These calculated values have been blurred a little, so none is exact.

Within approximate HSE06, the energy of the highest saddle point for an impurity jump for vacancy-mediated zinc diffusion on the boron sublattice in cubic boron nitride (BN) (F-43m, zinc-blende, -4 charge state) (remark: The guest and the vacancy have formal charges of one sign, so they may repel, and be kept together only by the definition) comes to 0.92 eV.
Approximate HSE06 + SOC shift in the Schottky barrier for electrons for sample 1 of germanium contacted by amorphous Ti0.50Ge0.50 with the Ge atom at site 1 of plane 1 (adjacent to 1 Ti and 4 Ge) replaced by Ga: 0.05 eV.
Next is the cubic CdS (110)/hexagonal InN (11-20) heterojunction, where approximate r2SCAN+rVV10 with HSE06 band edges puts the valence band discontinuity ΔE_v (positive if higher in CdS) at -0.3 eV.
System: the interface of MgTe with Zn0.125Cd0.875Se0.25Te0.75 (substrate: CdTe(110)); functional: approximate HSE06 + SOC; conduction band discontinuity ΔE_c (positive if higher in Zn0.125Cd0.875Se0.25Te0.75): -1.32 eV.
The (+1/0) CTL above the VBM for the Zr(Si)-Li(i) complex in alpha-quartz silicon(IV) oxide (P3221), according to approximate HSE06, is 5.97 eV.
Our approximate r2SCAN+rVV10 with HSE06 band edges estimate of the valence band discontinuity ΔE_v (positive if higher in BaAu2O4) for the tetragonal BaAu2O4 (110)/trigonal SrSb2O6 (11-20) heterojunction is about 1.81 eV.
The approximate r2SCAN (VASP, relaxed) dopant segregation energy referenced to the bulk for the Sn impurity occupying Si site 7 in the amorphous Ti0.50Si0.50 contact film on Si (sample 15, neighbouring atoms: 7 Ti and 1 Si) is -0.5 eV.
Here the migration barrier in the (0 0 1) plane for iron interstitial migration in hexagonal moly disulfide (MoS2) (P63/mmc, bulk 2H, neutral, unpaired electrons: 2) (remark: By the program's test, r2SCAN's top is a crossing of two electronic states, and not a smooth saddle; In r2SCAN, at the highest saddle, 1.0 electrons are in levels that lie above the host's conduction edge or under 0.15 eV below it, so they may be the host's, and the defect may not hold this charge there) is given by approximate HSE06 as 0.14 eV.
The approximate r2SCAN+rVV10 with HSE06 band edges number for the conduction band discontinuity ΔE_c (positive if higher in Ag2GeS3) of Cmc21 Ag2GeS3(100) on Cmcm CaSO4(100) is about -3.89 eV.
